* Cu3Ge3MoP3S6 [#4]: ML-r²SCANh (remark: without LO-TO splitting) highest optical phonon frequency at Γ 473 1/cm
* Ir(111)/1L PdSe2 contact: ML-r²SCAN+rVV10 work of adhesion W_adh for rigid separation 2.70 J/m^2
* Ni6Au3Ga2 [#2]: ML-DFT (r2SCAN) compression modulus 170 GPa
* Ba2Nb3Au7 [#189]: ML-DFT (r2SCAN) formation energy per atom -0.36 eV per atom
* Ge5Ag2O8 [#71], (001) surface: ML-DFT (r2SCAN) surface energy γ 0.37 J/m^2
* KNaGeS3 [#15], V_S center, in the growth environment that most promotes this defect: ML-r²SCAN+rVV10 with HSE06 band edges (remark: further charges may be stable) E_form (E_F at midgap) 0.88 eV
* amorphous B55H18Ge20Zr7 at 2.298 g/cm³: ML-r²SCAN+rVV10 (remark: a learned potential made the glass) modulus of elasticity 171 GPa
* Tl6Zn4Pd2Br9F9 [#9], (111) surface, from the bulk band edges: ML-hybrid DFT (HSE06) ionisation energy 6.86 eV
* Ta2Al3CuRh [P63/mmc], (11-20) surface: ML-DFT (r2SCAN) r²SCAN adsorption energy of S -2.96 eV
* ZnSnSc2O6 [#15]: ML-DFT (r2SCAN) predicted bandgap energy 3.18 eV
* ordered MgMnAl2Se3.5S1.5 [#1]: ML-DFT (r2SCAN) conduction-band effective mass 2.09 m0
* Cs2ScTiO3N [#11]: ML-r²SCAN+rVV10 m_h 3.5 m0
* LiS [#187]: ML-hybrid DFT (HSE06) predicted bandgap energy 1.93 eV
* a-In0.8Y0.2O1.5 on 1L WS2: ML-r²SCAN with hybrid band edges (remark: a learned potential made the glass; this method failed a lab check) conduction band offset (insulator minus the semiconductor) -0.56 eV
* MnSb4AsAtO8 [I-42m]: ML-DFT (r2SCAN) compression modulus 34.5 GPa
* melt-quenched amorphous Bi2O3–La2O3–WO3–TeO2 (32.8 mol% Bi2O3, 27.2 mol% La2O3, 24 mol% WO3, 16 mol% TeO2): ML-r²SCAN with HSE06's shift (remark: a learned potential made the glass; this method failed a lab check) predicted E_g (Tauc) 3.55 eV
* KSrFe3O6 [#20], (100) surface, from the bulk band edges: ML-DFT (r2SCAN) ionisation energy 5.07 eV
* ordered Sb2Te1.5S1.5 [#11], S/Te site exchange, charge: 0: ML-r²SCAN+rVV10 swap energy ΔE_swap for two nearby atoms -0.05 eV
* hexagonal Be(0001)/monoclinic Y2Si2O7(110) interface: ML-r²SCAN+rVV10 (remark: this method failed a lab check) separation work 0.89 J/m^2
* SnSe(100) (Pnma)/tetragonal BaS3(100) interface: ML-r²SCAN+rVV10 (remark: this method failed a lab check) separation work 0.37 J/m^2
* IrTaO5 [#10], (101) surface: ML-DFT (r2SCAN) r²SCAN adsorption energy of NH3 -1.91 eV
* Be [Fm-3m], dilute Ti solute: ML-DFT (r2SCAN) heat of solution with respect to the pure elemental solute 0.33 eV
* Na2SiC2O4F6 [P-1]: ML-r²SCAN+rVV10 conduction-band effective mass 0.93 m0
* LaCuSnSeS2 [#63]: ML-DFT (r2SCAN) (remark: without LO-TO splitting) highest optical phonon frequency at Γ 268 1/cm